Estimates for ideal, clean interfaces

ML-predicted r2SCAN+rVV10 run on Cmc21 Ag5SbS4(010) on I4/mmm Bi2O2Se(103) finished: work of separation W_sep = 0.57 J m-2
ML-predicted r2SCAN+rVV10 run on SrMg(100) deposited on Er(0001) finished: work of separation W_sep = 1.77 J m-2
ML-predicted r2SCAN+rVV10 run on Cu(111)/tungsten carbide-structured TaN(10−10) interface (remark: this method has passed no lab check, and failed one on pairs that react) finished: work of separation W_sep = 1.94 J m-2
ML-predicted r2SCAN+rVV10 run on Sc(0001)/Ti2N(101) interface (remark: this method has passed no lab check, and failed one on pairs that react) finished: work of separation W_sep = 3.04 J m-2
ML-predicted r2SCAN+rVV10 run on Cmcm FeAl6(100) on I4/mmm TaNi2(001) finished: work of separation W_sep = 4.2 J m-2
ML-predicted r2SCAN+rVV10 run on Pnnm CrB4(100) on I41md NbAs(001) finished: work of separation W_sep = 5.3 J m-2
ML-predicted r2SCAN+rVV10 run on Ag(001)/Ti-ended Ti5Si3(10−11) interface (remark: this method has passed no lab check, and failed one on pairs that react) finished: work of separation W_sep = 2.67 J m-2
ML-predicted r2SCAN+rVV10 run on hexagonal C(0001) deposited on SnTe(111) (remark: this method failed a lab check: work of separation) finished: work of separation W_sep = 0.27 J m-2
ML-predicted r2SCAN+rVV10 run on PbS(111) deposited on GaGeTe(0001) finished: work of separation W_sep = 0.27 J m-2
ML-predicted r2SCAN+rVV10 run on Fm-3m TiN(100) on P6/mmm YCu5(10-10) finished: work of separation W_sep = 1.54 J m-2
ML-predicted r2SCAN+rVV10 run on CuS(0001) deposited on cubic TaN(100) finished: work of separation W_sep = 2.22 J m-2
ML-predicted r2SCAN+rVV10 run on Hf3AlN(001) deposited on ZnIn2Se4(100) (remark: this method failed a lab check: work of separation) finished: work of separation W_sep = 2.07 J m-2
ML-predicted r2SCAN+rVV10 run on Na(100) deposited on LaGa2(10-12) finished: work of separation W_sep = 1.2 J m-2
ML-predicted r2SCAN+rVV10 run on AlN(11-20) deposited on GdNbO4(010) finished: work of separation W_sep = 2.57 J m-2
ML-predicted r2SCAN+rVV10 run on Cu(111) deposited on PrN(100) (remark: this method failed a lab check: work of separation) finished: work of separation W_sep = 1.46 J m-2
ML-predicted r2SCAN+rVV10 run on Rh(111)/Ta2B(101) interface (remark: this method has passed no lab check, and failed one on pairs that react) finished: work of separation W_sep = 5.53 J m-2
ML-predicted r2SCAN+rVV10 run on TiN(001)/Ta-ended Ta2B(001) interface (remark: this method has passed no lab check, and failed one on pairs that react) finished: work of separation W_sep = 3.8 J m-2
ML-predicted r2SCAN+rVV10 run on Ta(100) deposited on VB(010) finished: work of separation W_sep = 4.96 J m-2
ML-predicted r2SCAN+rVV10 run on NbB2(0001) deposited on Pt2Si(100) finished: work of separation W_sep = 4.73 J m-2
ML-predicted r2SCAN+rVV10 run on PtSn(10-10) deposited on SrBiO3(011) (remark: this method failed a lab check: work of separation) finished: work of separation W_sep = 1.39 J m-2
ML-predicted r2SCAN+rVV10 run on Sb2Te(0001) deposited on Tc(0001) finished: work of separation W_sep = 1.9 J m-2
ML-predicted r2SCAN+rVV10 run on R-3m LaCuO2(01-12) on P-42m AgIn5Se8(001) finished: work of separation W_sep = 0.53 J m-2
ML-predicted r2SCAN+rVV10 run on SrMg(100) deposited on Sn(110) finished: work of separation W_sep = 1.86 J m-2
ML-predicted r2SCAN+rVV10 run on Pnma PdGe(011) on R-3m NaInSe2(01-12) (remark: this method failed a lab check: work of separation) finished: work of separation W_sep = 0.57 J m-2
ML-predicted r2SCAN+rVV10 run on TiP2S6(100) deposited on CdP2(100) finished: work of separation W_sep = 0.27 J m-2
ML-predicted r2SCAN+rVV10 run on P63/mmc Tc(10-11) on P63/mmc AgCoO2(0001) (remark: this method failed a lab check: work of separation) finished: work of separation W_sep = 3.04 J m-2
ML-predicted r2SCAN+rVV10 run on BaSiN2(010) deposited on ZrMo2O8(001) finished: work of separation W_sep = 0.72 J m-2
ML-predicted r2SCAN+rVV10 run on Na2S5(110) deposited on ThO2(110) finished: work of separation W_sep = 0.61 J m-2
ML-predicted r2SCAN+rVV10 run on CaMg2Bi2(0001) deposited on InSb(111)B finished: work of separation W_sep = 1 J m-2
ML-predicted r2SCAN+rVV10 run on Hf3Al3C5(0001) deposited on PrScO3(100) (remark: this method failed a lab check: work of separation) finished: work of separation W_sep = 2.2 J m-2
ML-predicted r2SCAN+rVV10 run on Im-3m Nb(110) on Pnma YScO3(001) (remark: this method failed a lab check: work of separation) finished: work of separation W_sep = 2.22 J m-2
ML-predicted r2SCAN+rVV10 run on Pmmn CuTe(001) on I4/mmm Bi2O2Se(112) (remark: this method failed a lab check: work of separation) finished: work of separation W_sep = 0.38 J m-2